Surrogate-model predictions

* rock-salt InTe(100) on top of cubic GaAs(110): ML-predicted r2SCAN+rVV10 (remark: this method failed a lab check: work of separation) work of separation 0.45 J/m²
* orthorhombic MoP2(010) on top of tetragonal TaO2(101): ML-predicted r2SCAN+rVV10 work of separation 2.09 J/m²
* tetragonal Ni3P(100) on top of hexagonal Y5Ge3(10-10): ML-predicted r2SCAN+rVV10 work of separation 3.38 J/m²
* P-3m1 PtTe2(0001) on P63/mmc Ru(0001): ML-predicted r2SCAN+rVV10 work of separation 2.1 J/m²